Calculated results with some random noise added

| crystal | symmetry | system | functional | remark | result |
|---|---|---|---|---|---|
| monoclinic HfO$_2$ | P2$_1$/c | native O interstitial adjacent to H at an interstitial site | approximate HSE | - | transition level (-1/-3) above E$_v$ 4.84 eV |
| corundum (Al$_2$O$_3$) | - | Al monovacancy adjacent to a Zn atom occupying an Al lattice site | approximate HSE | Zn_Al–v_Al(0) can rearrange into a lower defect; Zn_Al–v_Al can rearrange into a lower defect; the host may rearrange around v_Al(+1); v_Al can rearrange into a lower defect | pair binding energy (positive means attraction) for (Zn$_\text{Al}$–V$_\text{Al}$)$^{0}$ formed from Zn$_\text{Al}^{-1}$ + V$_\text{Al}^{+1}$ 0.57 eV |
| beta-CSi | - | O atom occupying a C lattice site adjacent to an Al atom occupying a Si lattice site | approximate HSE | - | pair binding energy (positive means attraction) for (Al$_\text{Si}$–O$_\text{C}$)$^{+1}$ formed from Al$_\text{Si}^{-1}$ + O$_\text{C}^{+2}$ 2.35 eV |